crystal	theory	remark	n-type barrier height [eV]
ErSi on ZnO(0001)	ML-r2SCAN with HSE06 band edges	this method failed a lab check; 4f levels left out	-0.6